Compound; Symmetry; Functional; Result
Sb4H14Cl4HgN2; P21/c, no. 14; ML-r2SCAN+rVV10; estimated a_V (lowest direct gap) 1.55 eV
La4Hf9CS2N5; P3m1, no. 156; ML-r2SCAN meta-GGA; spectral reflectance R(λ) at 633 nm 50.2 %